# Properties predicted by machine learning for materials that may not exist (not simulated directly)

Within ML-r2SCAN+rVV10, amorphous sodium silicon magnesium oxide (Na₀.₅₄Si₀.₃₄Mg₀.₁₂O₁.₀₇) (remark: a learned potential made the glass) is found to have an average bond distance of 2.130 Å.

Within ML-r²SCAN, amorphous Ta-Si-W (26 at.% Si and 11 at.% W, balance Ta) (remark: a learned potential made the glass) is found to have an average bond distance of 2.889 Å.

amorphous tantalum bismuth yttrium oxide (Ta₀.₆₉Bi₀.₁₆Y₀.₁₅O₂.₁₉) was studied in ML-r2SCAN+rVV10 (remark: a learned potential made the glass), where its average bond distance equals 2.087 Å.

amorphous tantalum niobium zirconium oxide (Ta₀.₅₉Nb₀.₂₉Zr₀.₁₂O₂.₄₄) was studied in ML-r2SCAN+rVV10 (remark: a learned potential made the glass), where its average bond distance equals 1.980 Å.

amorphous Si74Al16Sr10 oxynitride with 50% N was studied in ML-r2SCAN+rVV10 (remark: a learned potential made the glass), where its average bond distance equals 1.879 Å.

Within ML-r2SCAN+rVV10, amorphous tantalum titanium zirconium oxide (Ta₀.₄₈Ti₀.₄₆Zr₀.₀₆O₂.₂₄) (remark: a learned potential made the glass) is found to have an average bond distance of 1.960 Å.

Within ML-r2SCAN+rVV10, amorphous Si74B12Ba10Al4 oxynitride with 22% N (remark: a learned potential made the glass) is found to have an average bond distance of 1.860 Å.

amorphous Se-La-As (34 at.% La and 21 at.% As, balance Se) was studied in ML-r2SCAN+rVV10 (remark: a learned potential made the glass), where its average bond distance equals 2.717 Å.

amorphous calcium zirconium silicon lutetium oxide (Ca₀.₅₉Zr₀.₂Si₀.₁₃Lu₀.₀₈O₁.₃₇) was studied in ML-r2SCAN+rVV10 (remark: a learned potential made the glass), where its average bond distance equals 2.255 Å.

amorphous Ge36Sb8Se42Te14 was studied in ML-r2SCAN+rVV10 (remark: a learned potential made the glass), where its average bond distance equals 2.538 Å.

Within ML-r2SCAN+rVV10, amorphous Ge23In12Te65 (remark: a learned potential made the glass) is found to have an average bond distance of 2.764 Å.

amorphous boron silicon lanthanum aluminum oxide (B₀.₄₂Si₀.₂₅La₀.₂Al₀.₁₃O₁.₆₂₅) was studied in ML-r2SCAN+rVV10 (remark: a learned potential made the glass), where its average bond distance equals 1.889 Å.